Estimated by a model fitted to DFT

Cmcm Zr3AlN(001) on R-3m NaTlO2(10-14) | ML-r2SCAN+rVV10 (remark: this method failed a lab check: work of separation) | W_sep: 4.1 J/m2
Im-3m W(100) on P6/mmm BaAg5(0001) | ML-r2SCAN+rVV10 | W_sep: 2.9 J/m2
Pm3̄n Nb₃Pt (100) on P3̄m1 MgCl₂ (0001) | ML-r2SCAN+rVV10 (remark: this method failed a lab check: work of separation) | W_sep: 0.4 J/m2
Mo (110) in contact with Nb₂C (011̄2) | ML-r2SCAN+rVV10 (remark: this method has passed no lab check, and failed one on pairs that react) | W_sep: 4 J/m2